# Surrogate-model predictions for possibly hypothetical materials (not first-principles results)

crystal & space group & case & method & remark & result \\
\hline
Bi2Mg2Te5 & P-3m1 & - & ML-r²SCAN & - & mean linear thermal expansion at 300 K 17.5 ppm/K \\
CdGaPS & R3m & sulfur-on-phosphorus antisite ($\mathrm{S_{P}}$) & ML-HSE06 & further charges may be stable & transition level above valence band (+1/0) 2.16 eV \\
GaAs$_{1-x}$Sb$_{x}$ (x = 0.8125)/InP heterojunction, pseudomorphic on InAs(110) & - & - & ML-HSE06 + SOC & this method failed a lab check & electron barrier from the first layer into the second -0.36 eV \\
In$_{x}$Ga$_{1-x}$As (x = 0.5625)/In$_{x}$Al$_{1-x}$As (x = 0.25) heterojunction, pseudomorphic on InP(110) & - & - & ML-HSE06 + SOC & this method failed a lab check & hole barrier from the first layer into the second 0.33 eV \\